Machine-learning estimates, not calculations

We ran ML-estimated hybrid DFT (HSE06) on a Liᵢ-Cuᵢ pair in wurtzite GaN (space group P6₃mc, #186) (remark: shallow levels aren't counted) and found that its (+3/+2) level relative to the valence band maximum is 0.06 eV.